Task: estimate the ML-r²SCAN+rVV10 result for amorphous Ge17Zn7Te52Se24 (remark: a learned potential made the glass).
Answer: volumetric mass density 5.1 g/cm^3

Q: What does ML-r²SCAN+rVV10 give for amorphous Hf70Al17Sr13 oxide (remark: a learned potential made the glass)?
A: The volumetric mass density is 7.9 g/cm^3.

Q: What does ML-r²SCAN+rVV10 give for S30Sb64Te6 glass (remark: a learned potential made the glass)?
A: The volumetric mass density is 5.2 g/cm^3.

Q: What does ML-r²SCAN+rVV10 give for Ge56Se21Te23 glass (remark: a learned potential made the glass)?
A: The volumetric mass density is 5.2 g/cm^3.

Q: What does ML-r²SCAN+rVV10 give for amorphous Zr66Ta22Al12 oxide (remark: a learned potential made the glass)?
A: The volumetric mass density is 6.0 g/cm^3.

Task: estimate the ML-r²SCAN+rVV10 result for As23Ge45Se24Te8 glass (remark: a learned potential made the glass).
Answer: volumetric mass density 5.0 g/cm^3

Task: estimate the ML-r²SCAN+rVV10 result for Sn0.51Si0.49O2 glass (remark: a learned potential made the glass).
Answer: volumetric mass density 4.3 g/cm^3

Task: estimate the ML-r²SCAN+rVV10 result for amorphous Ta44Al38Si18 oxide (remark: a learned potential made the glass).
Answer: volumetric mass density 5.3 g/cm^3